Approximate values: calculated results with some random noise added.

System: a LaOs₂/InGaAs₂(110) stack (remark: this method failed its lab check); functional: approximate r2SCAN with HSE06 band edges; hole injection barrier: 0.55 eV.
Applied to YSb on CdSe(0001) (remark: this method failed a lab check: a barrier's change between two contacts on one III–V crystal; this method failed a lab check: a barrier's change between two nitrides or other such compounds on Si or Ge), approximate r2SCAN with HSE06 band edges gives the hole injection barrier as about 1.79 eV.
The hole injection barrier obtained with approximate r2SCAN with HSE06 band edges for a LaZn₄/AlN(10-10) stack (remark: this method failed its lab check) is about 3.15 eV.
Property: hole injection barrier; system: a LaTe/6H-SiC(0001) stack (remark: this method failed its lab check); approximate r2SCAN with HSE06 band edges value: about 2.01 eV.
Note on a WB/AlSb(110) stack (remark: this method failed its lab check): hole injection barrier with approximate r2SCAN with HSE06 band edges is 1.21 eV.
What does approximate r2SCAN+rVV10 with HSE06 band edges give for the hole injection barrier of the VB₂(10-12) [P6/mmm]/Hf₂N₂S(0001) [P-3m1] contact (remark: this method failed a lab check: a barrier's change between two metals on one substrate)? 1.38 eV.
With exchange and correlation described by approximate r2SCAN with hybrid band edges, the hole injection barrier for Zr₀.₉Y₀.₁O₁.₉₅ on AlGaAs₂ (remark: a learned potential made the glass; this method failed its lab check) is about 3.29 eV.
The approximate r2SCAN with HSE06 band edges data give the hole injection barrier for a Nb₃In/GaAs(001) stack (remark: this method failed its lab check) as 0.2 eV.
